Wherever a method is named below, the value is a machine-learned estimate of what it would give, not a calculation or measurement. Some random noise has been added.

The ML-DFT-HSE06 value of the binding energy (neutral pair from neutral constituents, isolated defects minus complex) for Zn in an interstitial position next to a substitutional As dopant in Si is 0.4 eV.
With exchange and correlation described by ML-DFT-HSE06, the complex binding energy (neutral defects, positive if bound) for a defect pair of substitutional Te on the P site and a missing P atom (Te_P–v_P) in zinc blende indium phosphide (F-43m) is 1.0 eV.
Q: What is the ML-DFT-r2SCAN dopant segregation energy for Se at a site normally held by Si at an interface site in the Sr/Si (110) stack (remark: an idealized interface)? A: -4.9 eV.
Property: pairing energy for neutral pair from neutral constituents (positive = bound); system: a F–C defect pair (FGe–CGe) in zinc blende Si0.5Ge0.5 (an ordered alloy); ML-DFT-HSE06 value: 1.15 eV.
The ML-r²SCAN+rVV10 number for the relaxed interfacial work of separation of Tl (0001) bonded to O-ended PtCoO2 (0001) with Ti at a dose of 1.0e15 cm^-2 in between (remark: this method has passed no lab check, and failed one on pairs that react) is 1.50 J m-2.
If you need the separation energy per unit area (after relaxation, impurity kept on the side that minimizes the energy) for the Ag (111)/Al-ended Ti2AlC (0001) boundary decorated with a sheet density of 9.3e14 C atoms per cm² (remark: not checked against measurements), ML-DFT-r2SCAN gives 0.75 J m-2.
Turning to Co at an interstitial site located at the Ge (110)/IrGe (MnP type) boundary (remark: an idealized interface), the ML-DFT-r2SCAN energy of segregation (dopant at the optimal interface site minus dopant in the semiconductor) amounts to about -2.3 eV.
The separation energy per unit area (after relaxation, impurity kept on the side that minimizes the energy) that ML-r²SCAN+rVV10 assigns to W (110)/MgO (110) with an amount of Mg equivalent to 0.86 ML between film and substrate (remark: this method failed a lab check: a work of adhesion's change between two substrates) is about 2.0 J m-2.
